CeNp3O8 (space group Cmmm) by ML-r²SCAN+U => predicted band gap 0.6 eV
monoclinic Au6Sc2Y (space group C2/m, monoclinic) by ML-r²SCAN => predicted band gap 0.0 eV